Output of a DFT surrogate for real and hypothetical materials (not calculations).

α-FeSi2 on 3C-SiC(001) was studied in ML-r²SCAN, where its interfacial energy γ equals 2.02 J/m2.
V₃Sn on AlAs(110) was studied in ML-r²SCAN, where its interfacial energy γ equals 0.99 J/m2.